At the ML-DFT (r2SCAN) level, Y₄ScZn (P3̄m1) shows an absorptive part of the interband relative permittivity at 3 eV of 10.1.

According to ML-DFT (r2SCAN), Sc₆V₁₀Si₂C₇Se₃ (P321) has a magnetisation μ0M of 0.017 T.

According to ML-DFT (r2SCAN), Ag₃OF (C2/m) has an absorptive part of the interband relative permittivity at 3 eV of 5.58.

According to ML-r²SCAN+rVV10 with HSE06 band edges, RbLaS₂ (101̄4) covered by Ag (100) (remark: this method failed a lab check) has a hole barrier height of 2.54 eV.

According to ML-DFT (r2SCAN), MnNiIr₄Ga₂ (P4/mmm) has a reflectance at a wavelength of 550 nm of 52.6 %.

According to ML-DFT (r2SCAN), Zr₄AgBIr₄ (R3̄m) has a real part of the dielectric constant at a wavelength of 633 nm of 6.5.

At the ML-r²SCAN+rVV10 level, CaTiSe₃ (P6₃/mmc) shows a reflectivity at the dip of 25.5 %.

According to ML-r²SCAN shifted to the HSE06 gap, Li2CaSe2 (I4/mmm) has a RI at 589 nm (polarization ⊥ c) of 2.31.

According to ML-r²SCAN and HSE06, Gd₂TeO₆ (P2/c) has a refractive index anisotropy (Δn) of 0.047.

According to ML-r²SCAN+U, BaLaFeMoO₆ (Amm2) has a dE_g/dP of -8 meV/GPa.

At the ML-r²SCAN+U+rVV10 shifted to the HSE06 gap level, Fe₂Ni₃Mo₂Pd₃Cl₂₄ (P1̄) shows a photon energy at which the direct absorption coefficient reaches 10 μm⁻¹ of 2.08 eV.

According to ML-DFT (r2SCAN), Y2S3 (C2/m) has a vibrational free energy at 100 K of 33.1 meV/atom.

At the ML-DFT (r2SCAN) level, InAl₄As₅ (P2₁) shows a vibrational free energy at 200 K of 21.6 meV/atom.

According to ML-DFT (r2SCAN), Nb₁₀Ga₆S (P3̄1m) has an electronic DOS g(EF) of 0.494 per eV per atom.

According to ML-DFT (r2SCAN), HgAl2O4 (I-4) has a magnitude of the hydrostatic piezoelectric coefficient dh of 0.12 pC/N.

At the ML-DFT (r2SCAN) level, Y₃Mg₁₇BPd₉ (P3̄m1) shows a B/G of 3.00.